ML-r2SCAN+rVV10 and r2SCAN predicts that BiCuTe₂ (P3m1, trigonal) has a polaron binding energy E_pol (electron) of 2 meV.
ML-DFT (r2SCAN) gives C₁₄H₁₆N₈O₄Pt (P1̄, triclinic) a polaron binding energy E_pol (electron) of 156 meV.
ML-r2SCAN+U predicts that SrCoO2 (R-3m) has a polaron binding energy E_pol (electron) of 156 meV.
ML-r2SCAN+U gives CuNiO₂ (R3̄m, rhombohedral) a polaron binding energy E_pol (electron) of 45 meV.
ML-DFT (r2SCAN) gives CaMgGe2O6 (C2/c) a polaron binding energy E_pol (electron) of 130 meV.
ML-r2SCAN+U gives Cs2Co2Bi2Te2W2O19 (R-3) a polaron binding energy E_pol (electron) of 217 meV.
ML-DFT (r2SCAN) predicts that Ca₂YAlS₅ (Cmc2₁, orthorhombic) has a polaron binding energy E_pol (electron) of 70 meV.
ML-DFT (r2SCAN) predicts that MgP₄Te (P321, trigonal) has a polaron binding energy E_pol (electron) of 10 meV.
ML-r2SCAN+rVV10 and r2SCAN predicts that As₂S₃ (C2/m, monoclinic) has a polaron binding energy E_pol (electron) of 26 meV.
ML-DFT (r2SCAN) gives Ag₄GeS₄ (Pnma, orthorhombic) a polaron binding energy E_pol (electron) of 12 meV.
ML-DFT (r2SCAN) gives ordered Na₀.₂₅Li₀.₇₅PIrS₄ (P1̄, triclinic) a polaron binding energy E_pol (electron) of 57 meV.
ML-r2SCAN+rVV10 and r2SCAN predicts that SrLaAgS₂Se (Cmcm, orthorhombic) has a polaron binding energy E_pol (electron) of 62 meV.